crystal, space group, system, method, isotropic surface stress f (tensile positive) [N/m]
Ti4B2N, Pmn21, (010) surface, ML-r2SCAN, 0.93
K2Li2GeO4, P-1, (001) surface, ML-r2SCAN, 0.20
Pt2Zr(110) surface, No. 139, -, ML-r2SCAN, 2.52
NiCuCo5SbTe15(10-17) surface, No. 166, -, ML-r2SCAN+rVV10, 0.55
MgFeBiO4, Pnma, (100) surface, ML-r2SCAN, -0.30
CrMn3Sc6Ge9(001) surface, No. 85, -, ML-r2SCAN, 1.24
Co2DyGe2(101) surface, No. 139, -, ML-r2SCAN, 0.22
NiLaAs(11-22) surface, No. 194, -, ML-r2SCAN, 0.59
GaP (gallium phosphide), No. 3, (110)-oriented surface, ML-r2SCAN+rVV10, 0.41
Sn2Pd2La(101) surface, No. 129, -, ML-r2SCAN, 0.97
BiEu2O2(103) surface, No. 139, -, ML-r2SCAN, 0.76
FeVSb(100) surface, No. 216, -, ML-r2SCAN, 0.28